Estimated by a model fitted to DFT

Q: What does ML-r2SCAN+rVV10 give for cubic Ir(111)/monoclinic Nb2O5(100) (remark: this method failed a lab check: work of separation)?
A: The work of separation is 1.69 J/m².

Task: estimate the ML-r2SCAN+rVV10 result for tetragonal Hf3Ge(110)/tetragonal ZnGa2S4(100) (remark: this method failed a lab check: work of separation).
Answer: work of separation 2.63 J/m²

Q: What does ML-r2SCAN+rVV10 give for cubic TaC(100)/rhombohedral CaCO3(21-34) (remark: this method failed a lab check: work of separation)?
A: The work of separation is 0.93 J/m².

Task: estimate the ML-r2SCAN+rVV10 result for P4/mmm CuAu(110) on Pm-3m YZn(100).
Answer: work of separation 3.21 J/m²

Q: What does ML-r2SCAN+rVV10 give for Fd-3m PrMg2(100) on Pm-3m Ti3AlN(100)?
A: The work of separation is 2.13 J/m².

Task: estimate the ML-r2SCAN+rVV10 result for face-centered cubic Au(111)/tetragonal Pr2O2Te(103) (remark: this method failed a lab check: work of separation).
Answer: work of separation 1.14 J/m²

Q: What does ML-r2SCAN+rVV10 give for cubic La(100)/tetragonal TiAlN2(001) [rock salt (100)]?
A: The work of separation is 1.82 J/m².

Task: estimate the ML-r2SCAN+rVV10 result for β-Ta2N(10-10)/hexagonal Na3Sb(10-10) (remark: this method failed a lab check: work of separation).
Answer: work of separation 1.24 J/m²

Q: What does ML-r2SCAN+rVV10 give for tetragonal FePt(001)/bct In(110)?
A: The work of separation is 2.93 J/m².

Task: estimate the ML-r2SCAN+rVV10 result for hexagonal Ti(10-11)/B2 PrCd(111).
Answer: work of separation 2.64 J/m²

Task: estimate the ML-r2SCAN+rVV10 result for orthorhombic LaRh(010)/monoclinic SrNb2O6(011) (remark: this method failed a lab check: work of separation).
Answer: work of separation 1.18 J/m²

Task: estimate the ML-r2SCAN+rVV10 result for Mo(110) on KBr(110) (rock salt structure) (remark: this method failed a lab check: a work of adhesion's change between two substrates).
Answer: work of separation 0.6 J/m²

Q: What does ML-r2SCAN+rVV10 give for monoclinic CaGa4O7(20-1)/monoclinic Ba2Bi2O5(10-1)?
A: The work of separation is 1.17 J/m².

Q: What does ML-r2SCAN+rVV10 give for I-43m Pd16S7(110) on Fm-3m Au(110)?
A: The work of separation is 2.38 J/m².

Q: What does ML-r2SCAN+rVV10 give for hexagonal AuSn(0001)/cementite-type Cr3C(010)?
A: The work of separation is 3.58 J/m².

Task: estimate the ML-r2SCAN+rVV10 result for AlB2-type YbSi2(10-11)/rhombohedral Ba3As2O8(01-12) (remark: this method failed a lab check: work of separation).
Answer: work of separation 0.9 J/m²

Q: What does ML-r2SCAN+rVV10 give for cubic AlAs(110)/tetragonal CdSiAs2(110)?
A: The work of separation is 1.66 J/m².

Q: What does ML-r2SCAN+rVV10 give for D019 Ti3Al(10-10)/cubic LaMg(111)?
A: The work of separation is 2.58 J/m².

Q: What does ML-r2SCAN+rVV10 give for P6/mmm MgB2(10-11) on Pnnm CuSe2(101)?
A: The work of separation is 2 J/m².

Q: What does ML-r2SCAN+rVV10 give for tetragonal ZrS(001)/3C-Ag(111)?
A: The work of separation is 0.94 J/m².

Task: estimate the ML-r2SCAN+rVV10 result for orthorhombic PtGe(101)/monoclinic TaAs2(20-1).
Answer: work of separation 1.96 J/m²

Q: What does ML-r2SCAN+rVV10 give for hexagonal WC(11-20)/cubic Rb3AuO(110) (remark: this method failed a lab check: work of separation)?
A: The work of separation is 1 J/m².

Task: estimate the ML-r2SCAN+rVV10 result for Pm-3n W(111) on P-3m1 CaZn2P2(0001) (remark: this method failed a lab check: work of separation).
Answer: work of separation 3.46 J/m²

Q: What does ML-r2SCAN+rVV10 give for cubic Laves phase NdMg2(111)/1T-PtTe2(0001)?
A: The work of separation is 1.84 J/m².